Predictions of a model fitted to DFT for possibly hypothetical materials.

According to ML-r²SCAN, PdVSe5 (space group Cmcm) has a modulus of elasticity in shear of 16.8 GPa.
At the ML-r2SCANh level, BeCr4S8Zn (space group F-43m) shows a total (electronic + ionic) dielectric constant of 10.0.
At the ML-r²SCAN level, Cu2LiZn (space group Fm-3m) shows a formation energy from the elements of -0.11 eV per atom.
At the ML-r2SCAN+U+rVV10 level, CaFeIO2 (space group Pmma) (remark: without LO-TO splitting) shows a highest optical phonon frequency at Γ of 677 1/cm.